Machine-learning estimates, not calculations

ML-HSE06 predicts that a substitutional sulfur dopant neighboring vanadium at an interstitial site in diamond cubic elemental silicon (Fd-3m) (remark: shallow levels aren't counted) has a (+1/0) donor level above the valence band of 0.92 eV.
ML-predicted HSE06 gives a complex of P replacing a N atom and Te on the N site in wurtzite GaN (remark: shallow levels aren't counted) a +2/+1 charge-state transition energy above the VBM of 0.54 eV.
ML-estimated HSE06 gives Ge on Si's site next to interstitial K in zircon, ZrSiO4 a reaction energy gain for Ge_Si(0) + K_i(-1) → Ge_Si–K_i(-1) of 1.63 eV.
surrogate r2SCAN gives Ba on the Ga site paired with a Ga vacancy carrying total charge +2 in GaSb (zinc-blende) a long-range migration barrier of 2.12 eV.
ML-predicted HSE06 predicts that the H_i defect as a nearest neighbour of Na at a site normally held by Ge in α-quartz GeO2 (P3121) (remark: shallow levels aren't counted) has a transition level above valence band (+2/+1) of 0.62 eV.
ML-predicted HSE06 gives a nearest-neighbor pair of interstitial Mn and substitutional N on the O sublattice in α-Al2O3 an energy lowering upon pairing, N_O(-1) + Mn_i(0) → N_O–Mn_i(-1) of 0.33 eV.
estimated HSE06 gives substitutional tellurium on the sulfur sublattice next to a hydrogen atom at an interstitial site in molybdenite (MoS2) (P63/mmc) (remark: shallow levels aren't counted) a transition level for +1/0 relative to the VBM of 1.05 eV.
estimated HSE06 predicts that W at a site normally held by Y directly beside a single Y vacancy in bixbyite Y2O3 has a Fermi-level-dependent binding energy at the conduction band's bottom of -0.43 eV.